- interface between CuSe<sub>2</sub> and ZnTe(001): ML-r2SCAN with HSE06 band edges (remark: this method failed a lab check) n-type Schottky barrier height 1.68 eV
- Y<sub>0.5</sub>Bi<sub>0.5</sub>ScO<sub>3</sub>/PbTiO<sub>3</sub> heterostructure, (001) orientation, at the in-plane lattice constant of SrTiO<sub>3</sub>: an ML model of a dielectric-dependent hybrid + SOC (remark: this method failed a lab check) valence band step from PbTiO<sub>3</sub> to Y<sub>0.5</sub>Bi<sub>0.5</sub>ScO<sub>3</sub> -0.08 eV